Machine-learning estimates, not calculations

formula; space group; system; functional; remark; result
2H-WS2; P63/mmc; Hf substituting for W beside F at a S site; ML-HSE06; shallow levels aren't counted; thermodynamic 0/-1 level above the valence band 0.15 eV
wurtzite ZnO; -; single Ni interstitial and a single Mg atom replacing Zn on neighbouring sites; ML-predicted HSE06; shallow levels aren't counted; ε(+1/0) − E_V 2.26 eV
diamond cubic Si; Fd-3m; Ca at a site normally held by Si paired with an interstitial Li atom at nearest-neighbour distance; ML-HSE06; shallow levels aren't counted; 0/-1 thermodynamic level (from VBM) 0.49 eV
diamond (C); -; vanadium at an interstitial site complexed with substitutional P; ML-estimated DFT-HSE06; shallow levels aren't counted; (+3/+2) defect level above the top of the valence band 0.99 eV
bixbyite In2O3; Ia-3; Y_In substitutional defect next to the P_O substitutional defect; ML-predicted HSE06; shallow levels aren't counted; transition level above valence band (+3/+1) 1.78 eV
monoclinic ZrO2; P21/c; Ga_Zr-W_Zr pair; ML-HSE06; shallow levels aren't counted; ε(-2/-3) above the valence band maximum 5.18 eV
bulk hexagonal BN; -; O_N-Co_i complex; ML-estimated HSE06; shallow levels aren't counted; location of ε(+2/+1) above the valence band edge 2.17 eV
θ-Al2O3; -; Br atom occupying an O site paired with a missing Al atom; surrogate HSE06; shallow levels aren't counted; transition level for +1/0 relative to the VBM 1.11 eV
ZrSiO4; I41/amd; Nb_Si substitutional defect paired with Re at a site normally held by Zr at nearest-neighbour distance; estimated HSE06; shallow levels aren't counted; -2/-3 charge-state transition energy above the VBM 6.21 eV
Hf0.5Zr0.5O2 in hafnia's polar orthorhombic form, with Hf and Zr in alternate (001) planes; -; substitutional Ca on the Hf site directly beside Ca occupying one Hf site; surrogate HSE06; shallow levels aren't counted; transition level for +1/0 relative to the VBM 0.49 eV
4H-SiC; -; Ti-on-C substitution with the O-on-C substitution as its nearest neighbour; ML-HSE06; shallow levels aren't counted; transition level above valence band (+1/0) 2 eV
HfO2; Pca21; In on Hf's site next to Ti on Hf's site; surrogate HSE06; shallow levels aren't counted; transition level above valence band (-2/-3) 5.35 eV
rhombohedral LaAlO3; R-3c; substitutional Si on the La site immediately neighbouring Se substituting for O; ML-HSE06; shallow levels aren't counted; (+5/+3) level measured from the valence band maximum 0.77 eV
α-quartz SiO2; P3221; Zn replacing a Si atom beside B in place of one Si atom; ML-predicted HSE06; shallow levels aren't counted; position of the 0/-1 level above the VBM 1.87 eV
quartz-type GeO2; -; C_i-K_i pair; estimated HSE06; shallow levels aren't counted; +2/+1 thermodynamic level (from VBM) 2.45 eV
rutile SnO2; -; one Fe atom in an interstitial position as a nearest neighbour of an extra F atom between lattice sites; ML-HSE06; shallow levels aren't counted; transition level above valence band (+3/+2) 0.12 eV